Please note that all values here are machine-learned estimates of the indicated method's results, not actual calculations or measurements. Some random noise has been added.

At the ML-predicted HSE06 level, the binding energy (positive if they attract) (between neutral defects) for N_As–Au_Ga in zinc-blende gallium(III) arsenide is about -0.1 eV.
For the (Bi_Si–Fe_i) defect complex in zircon-type hafnium silicate, ML-predicted HSE06 gives the pairing energy (neutral pair from neutral constituents, energy cost of separating the pair) as about 2.14 eV.
For reference, the ML-predicted HSE06 Eb for neutral pair from neutral constituents (positive means attraction) for the (Ni_{Ge} + Na_{i}) complex in zincblende SiGe (F-43m, modeled as an ordered alloy) is about 1.6 eV.
Based on ML-predicted HSE06, the Eb for neutral pair from neutral constituents (positive if bound) for the complex formed by the platinum interstitial and the hafnium interstitial in diamond-cubic Ge is estimated at 1.03 eV.
For reference, the ML-predicted HSE06 binding energy (positive if they attract) (between neutral defects) for the Cl<sub>Si</sub>–Ca<sub>Si</sub> complex in diamond cubic Si (Fd-3m) is 3.7 eV.
[ML-predicted r2SCAN] The segregation energy for a substitutional nitrogen atom at the boundary between Ge(111) and a film of Lu<sub>3</sub>Si<sub>5</sub> (remark: an idealized interface) is -3.67 eV.
With exchange and correlation described by ML-predicted r2SCAN, the interfacial dopant segregation energy for sulfur at an interstitial site at the HfGe/Si(100) interface (remark: an idealized interface) is -2.68 eV.
Note on the O_i defect attached to a vacancy whose nearest neighbours include two Se in diamond-cubic Ge (Fd-3m): interstitial detachment energy (cost of moving the added interstitial far from the cluster, all species neutral) with ML-predicted HSE06 is 1.7 eV.
